Estimates for ideal, clean interfaces

R-3 CrI3(0001) on P63/mmc GaS(0001) was studied in ML-estimated r2SCAN+rVV10, where its work of separation equals 0.2 J/m². Immm V3B4(001) on R-3 Ba2BiSbO6(10-14) was studied in ML-estimated r2SCAN+rVV10 (remark: this method failed a lab check: work of separation), where its work of separation equals 2.93 J/m². Within ML-estimated r2SCAN+rVV10, the CoSi(100) [P2_13]/Co2AlSi2(11-20) [P-3m1] interface is found to have a work of separation of 3.27 J/m². Within ML-estimated r2SCAN+rVV10, the MoO2(100) [P2_1/c]/CuInS2(103) [I-42d] interface (remark: this method failed a lab check: work of separation) is found to have a work of separation of 1.21 J/m². the NiB(110) [Cmcm]/XeF2(101) [I4/mmm] interface was studied in ML-estimated r2SCAN+rVV10 (remark: this method failed a lab check: work of separation), where its work of separation equals 1.08 J/m². the Zr3O(0001) [R-3c]/BaTiO3(100) [P4mm] interface was studied in ML-estimated r2SCAN+rVV10 (remark: this method failed a lab check: work of separation), where its work of separation equals 3.26 J/m². Within ML-estimated r2SCAN+rVV10, the Sm(0001) [P6_3/mmc]/YSi(010) [Cmcm] interface is found to have a work of separation of 1.78 J/m². Within ML-estimated r2SCAN+rVV10, the NaBiO3(0001) [R-3]/BiTaO4(010) [Pnna] interface is found to have a work of separation of 0.91 J/m².